Compound & Symmetry & Case & Functional & Remark & Result \\
\hline
SmZn2Si2 (samarium zinc silicide) & I4/mmm, no. 139 & - & ML-r²SCAN & - & Debye temp. 313 K \\
RaDy2NiO5 (radium dysprosium nickel oxide) & Immm, no. 71 & - & ML-r2SCAN+U and HSE06 & - & electronic polarizability α_e 15 Å³ per formula unit \\
LaCrSO6 & P-31c & - & ML-r2SCAN+U and HSE06 & - & vibrational part of the static dielectric constant 12 \\
LaNiGe2 & P-4m2 & - & ML-r²SCAN & - & ρ_0λ product 15 ×10⁻¹⁶ Ω m² \\
intermetallic Pd7Cu2 & P-31m, no. 162 & - & ML-r²SCAN & - & Ranganathan–Ostoja-Starzewski anisotropy index 1.1 \\
intermetallic La16Zr3In2Ga & P63/mmc, no. 194 & - & ML-r²SCAN & - & bandwidth of hyperbolic dispersion 0.00 eV \\
intermetallic Mn3Ni & Fm-3m, no. 225 & - & ML-r²SCAN & - & magnetization M 1.10 μ_B/atom \\
CdZnSe2 & Pmn21 & C on Se's site, in the growth that favours it most & ML-r2SCAN+rVV10 with HSE06 band edges & further charges may be stable & defect formation energy at the valence band maximum (q = +1) 4.3 eV \\
Bi12NiTa3O28 (bismuth nickel tantalum oxide) & P1, no. 1 & - & ML-r²SCAN & - & vibrational Helmholtz energy A_vib at 298 K 11 meV atom⁻¹ \\
RuO2(110) covered by Ni(001) & - & - & ML-r2SCAN+rVV10 & - & film–substrate separation 1.3 angstrom \\
TiAgGa & Cmcm & - & ML-r²SCAN & - & lowest plasmon energy 14 eV \\
Sr2Mn2SnO8 (strontium manganese tin oxide) & C2/m, no. 12 & at 300 kelvin & ML-r2SCAN+U & - & lattice heat diffusivity 5 mm²/s \\
Na4Sc2Hg3Se2S6 & P-1, no. 2 & - & ML-r2SCAN shifted to the HSE06 gap & - & real part of the complex refractive index at 589 nm 2.7 \\
Na2CoF4 & Pnma & - & ML-r2SCAN+U & - & first-order pressure coefficient of the electronic gap -3 meV/GPa \\
intermetallic BaAgAl & P-6m2, no. 187 & - & ML-r²SCAN & - & maximum ρλ over the transport axes 35 ×10⁻¹⁶ Ω m² \\
BAsO4 & P6422 & - & ML-r2SCAN+U & - & ab-plane effective electron mass 0.7 m₀ \\